Machine-learning estimates, not calculations

{"compound": "A-type La2O3", "system": "indium-on-lanthanum substitution paired with interstitial fluorine", "method": "estimated HSE06", "remark": "shallow levels aren't counted", "transition level above valence band (0/-1) [eV]": 1.02}